Mo₄Si₃(212) surface (Pnma, #62) by ML-r2SCAN → surface energy 2.25 J/m2
AsLi₁₆S₁₆Sn₇Te₈(001) surface (Cm, #8) by ML-r2SCAN+rVV10 → surface energy 0.31 J/m2